CdNi₃B₂ (C2/m, no. 12); ML-r2SCAN meta-GGA; estimated band gap: 0.0 eV